crystal & space group & theory & specific surface energy [J/m2] \\
\hline
(221)-oriented Co$_{2}$FeAl$_{3}$Ti$_{2}$ surface & Im-3m & ML-r²SCAN & 2.35 \\
(02-21)-oriented Na$_{6}$Ge$_{6}$Te$_{10}$Se$_{5}$ surface & R3 & ML-r²SCAN & 0.23 \\